{"compound": "MoAlB", "space_group": "Cmcm, #63", "system": "(010) face", "method": "an ML model of the study of adsorption in HSE06 (starting from r2SCAN's structures)", "E_ads of OH (HSE06) [eV]": -1.55}
{"compound": "C₁₆H₂₀NiO₁₀", "space_group": "P-1, #2", "system": "missing carbon atom", "method": "ML-r2SCAN with HSE06 band edges", "remark": "further charges may be stable", "(0/−1) thermodynamic transition level above the valence band edge [eV]": 3.16}
{"compound": "Sr₂Ag₆Zn", "space_group": "P-3m1, #164", "method": "ML-r2SCAN", "heat of formation [eV per atom]": -0.17}
{"compound": "junction between β-Al₀.₇₅In₀.₂₅GaO₃ and β-Al₀.₇₅In₀.₅Ga₀.₇₅O₃, coherently strained to (−201)-oriented β-AlGaO₃", "method": "an ML model of a dielectric-dependent hybrid with spin–orbit coupling", "remark": "this method failed a lab check", "valence band offset ΔEv (positive if lower in β-Al₀.₇₅In₀.₅Ga₀.₇₅O₃) [eV]": -0.27}
{"compound": "V₃O₇", "space_group": "C2/c, #15", "method": "ML-HSE06", "electronic dielectric constant": 4.73}
{"compound": "ML arsenene contacted by Ru(10-11)", "method": "ML-r2SCAN+rVV10", "work of separation without relaxation [J/m^2]": 2.89}
{"compound": "V₂Mo₆Rh₂C₅", "space_group": "R-3m, #166", "method": "ML-r2SCAN", "heat of formation [eV per atom]": -0.25}
{"compound": "CuAsO₄", "space_group": "Cmcm, #63", "system": "(001) face", "method": "ML-RPBE", "energy of adsorption of CO (GGA-RPBE) [eV]": -0.62}
{"compound": "junction between Hg₀.₂₅Mg₀.₇₅Se₀.₇₅Te₀.₂₅ and InAsSb (12.5% Sb), coherently strained to (001)-oriented GaSb", "method": "ML-HSE06 with spin–orbit coupling", "remark": "this method failed a lab check", "valence band offset ΔEv (positive if lower in InAs₀.₈₇₅Sb₀.₁₂₅) [eV]": -0.92}
{"compound": "Tl(0001) on Li₂CO₃(001)", "method": "ML-r2SCAN+rVV10 with HSE06 band edges", "electron Schottky barrier [eV]": 3.04}
{"compound": "Ba₂NiScPO₃", "space_group": "P4/nmm, #129", "system": "(102) face", "method": "ML-r2SCAN", "E_surf [J/m^2]": 0.82}
{"compound": "Ti₂(SO₄)(OH)₆", "space_group": "C2/c, #15", "system": "(001) face, from the bulk band edges", "method": "ML-r2SCAN", "IP [eV]": 7.61}
{"compound": "junction between LaScO₃ and SrSnO₃, coherently strained to (001)-oriented LaAl₀.₇₅Sc₀.₂₅O₃", "method": "an ML model of a dielectric-dependent hybrid with spin–orbit coupling", "remark": "this method failed a lab check", "valence band offset ΔEv (positive if lower in SrSnO₃) [eV]": 0.86}
{"compound": "BrTeI", "space_group": "R3m, #160", "method": "ML-HSE06+D3", "low-frequency dielectric constant": 18.0}
{"compound": "KAl₁₁O₁₇", "space_group": "P6₃/mmc, #194", "method": "ML-r2SCAN", "low-frequency dielectric constant": 9.1}
{"compound": "Fr2RbYH6", "space_group": "Fm-3m", "method": "ML-r2SCAN", "estimated Eg [eV]": 3.16}
{"compound": "amorphous Sb–Te (26 at.% Sb and 74 at.% Te)", "method": "ML-r2SCAN+D3", "remark": "a learned potential made the glass", "estimated band gap excluding tail states [eV]": 0.85}
{"compound": "trigonal CaZn₂As₂(0001)/orthorhombic inverse perovskite Sr₃SiO(100) interface", "method": "ML-r2SCAN+rVV10 with HSE06 band edges", "valence band offset ΔEv (positive if lower in Sr₃SiO) [eV]": -0.55}
{"compound": "Ca4GdSe5", "space_group": "I4/mmm", "method": "ML-r2SCAN+rVV10", "estimated Eg [eV]": 0.00}
{"compound": "SiAl2Ga4", "space_group": "I4/mmm", "system": "(101) surface", "method": "ML-r2SCAN", "vacuum work function [eV]": 4.32}
{"compound": "HgMoO4", "space_group": "P2/c", "system": "Mo and Hg on each other's sites, charge: 0", "method": "ML-r2SCAN+U", "formation energy of a close antisite pair [eV]": 3.56}
{"compound": "FrPrO₂", "space_group": "P2₁/c, #14", "system": "praseodymium-on-francium antisite", "method": "ML-r2SCAN with HSE06 band edges", "remark": "further charges may be stable; 4f levels left out", "(+1/0) thermodynamic transition level above the valence band edge [eV]": 3.90}
{"compound": "orthorhombic Ag₃Sn(001)/cubic SrTiO₃(100) junction", "method": "ML-r2SCAN+rVV10", "remark": "this method failed a lab check", "W_sep [J/m^2]": 0.81}
{"compound": "amorphous TiYOx (Ti:Y = 71:29)", "method": "ML-r2SCAN+rVV10", "remark": "a learned potential made the glass", "energy of formation from the elements [eV per atom]": -3.51}